Estimates, from a fitted model

For each compound: ML-estimated Debye temperature [K]; ML-estimated modulus of compression [GPa]; ML-estimated formation enthalpy [eV/atom]
Ni0.96Li0.04Ge: 378 138 -0.30
MnTa2Te5: 148 39.0 -0.49
Ce2Mn2Sb2OF2: 243 66 -2.3
MgRbAg: 146 14.9 -0.04
K1.9Cs0.1Os3.5S2: 200 61 -0.33
Y3Si2Ni: 361 86 -0.8
Os3As7: 414 170 -0.31
orthorhombic LuGa2Cu (Cmcm): 314 97 -0.52
W0.9Mo0.1Si2: 634 223 -0.34
YMo2Ga: 312 141 -0.26
KVCuO4: 355 53 -2.0
ZrTePd2: 194 127 -0.8
Zr6H3SSe2: 368 119 -1.2
Cu1.72Ag0.28ZnSnSe4: 240 59 -0.48
TiPdSn: 338 118 -0.66
SrCdGe: 246 48.6 -0.49
Al4SrS: 406 61 -0.62
Nd0.85Fe4Sb11.95Bi0.05: 301 90 -0.20
CdPd2Ga: 239 137 -0.59
Rb2SnP2: 179 20.7 -0.49
Ca0.73Sr0.27Pd3P: 237 115 -0.9
Ca2MgO3: 692 122 -3.2
HfSiSe4: 212 38.0 -1.0
Ba0.85Ir3.92Pt0.08As12: 305 138 -0.55